| Crystal | Functional | Remark | Young's modulus [GPa] |
|---|---|---|---|
| amorphous Ti50N42Fe8 | ML-r2SCAN meta-GGA | a learned potential made the glass; the modulus is about 15% above a fully relaxed glass's | 203 |